Machine-learning estimates, not calculations

formula & space group & case & functional & remark & result \\
\hline
Hf0.5Zr0.5O2 in hafnia's polar orthorhombic form, with Hf and Zr in alternate (001) planes & - & Mn on Zr's site next to interstitial Fe & ML-estimated HSE06 & - & binding energy (positive if they attract) (Mn_Zr(0) + Fe_i(+2) → Mn_Zr–Fe_i(+2)) 1.13 eV \\
monoclinic HfO2 & P21/c & complex of Ti on the Hf site and a Be_i interstitial & ML-HSE06 & - & charge-conserving binding energy for Ti_Hf(0) + Be_i(+2) → Ti_Hf–Be_i(+2) 0.41 eV \\
corundum (Al2O3) & - & Zr_Al-N_i complex & ML-predicted HSE06 & - & neutral complex dissociation energy 3.99 eV \\
β-Ga2O3 & - & silver in place of one gallium atom next to fluorine at an oxygen site & ML-estimated HSE06 & shallow levels aren't counted & +2/+1 level relative to the VBM 0.19 eV \\
wurtzite GaN & - & complex of an extra Na atom between lattice sites and In on the Ga sublattice at nearest-neighbour separation & ML-HSE06 & - & binding energy for all-neutral constituents 0.07 eV \\
Au & Fm-3m & F_i, fcc & estimated r2SCAN & - & activation energy for migration 0.31 eV \\
4H-SiC & - & one Cl atom in place of a host Si atom in the first coordination shell of Ga on the Si sublattice & ML-HSE06 & - & charge-conserving binding energy for Cl_Si(0) + Ga_Si(-1) → Cl_Si–Ga_Si(-1) 0.29 eV \\
monoclinic ZrO2 & - & Si on O's site next to interstitial Ni & surrogate HSE06 & - & energy gain upon Si_O(+3) + Ni_i(+1) → Si_O–Ni_i(+4) 0.81 eV \\
CaF2 & Fm-3m & W_Ca-Cu_i pair & surrogate HSE06 & - & complex binding energy with E_F at mid-gap -0.36 eV \\
GeO2 & P3121 & I_O bound to a nearest-neighbour O vacancy in the +3 charge state, α-quartz & estimated r2SCAN & - & rate-limiting migration barrier 2.88 eV \\
zinc-blende InP & F-43m & single O atom replacing P immediately neighbouring I at a site normally held by P & ML-estimated HSE06 & - & binding energy (positive if they attract) (I_P(0) + O_P(0) → I_P–O_P(0)) 0.46 eV \\
α-quartz SiO2 & - & C substituting for Si paired with K substituting for Si & surrogate HSE06 & shallow levels aren't counted & -2/-3 level, VBM-referenced 4.1 eV \\